# Predictions of a model fitted to DFT for known or invented materials (not first-principles results)

Task: estimate the ML-r2SCAN meta-GGA result for CuY₂GdPt (space group #123).
Answer: interband ε2 (2 eV) 14.0

Task: estimate the ML-r2SCAN meta-GGA result for CaFeAgAl₅ (space group #44).
Answer: colour CIELAB (L*) 79.9